Output of a DFT surrogate for known or invented materials (not calculations)

When a-In0.54Hf0.3Si0.12La0.04O1.71 is calculated with ML-r2SCAN (remark: a learned potential made the glass), the static dielectric constant is 15.9.
We ran ML-r²SCAN+rVV10 on a (12-2)-oriented Pd2SiSe4 surface [P2_1/c, No. 14] (from the bulk band edges) and found that its ionization energy is 5.79 eV.